At the ML-r²SCAN level, the (001) surface of Ag₃Au₂CuPt₃ (C2/m, #12) shows an E_vac − E_F of 4.94 eV.

According to ML-r²SCAN, a dilute S dopant in Cu has a heat of solution with respect to the pure elemental solute of 0.70 eV.